# Learned estimates of DFT results (not first-principles results)

SnBC4N4 (space group P-43m); ML-r2SCAN; shear modulus 4.8 GPa
CaThNi4Ge2As2 (space group P4/mmm); ML-r2SCAN; shear modulus 50 GPa
Ba6Sr7 (space group R-3m); ML-r2SCAN; shear modulus 6 GPa
ZnIn2GeN4 (space group Cmc21); ML-r2SCAN; shear modulus 73 GPa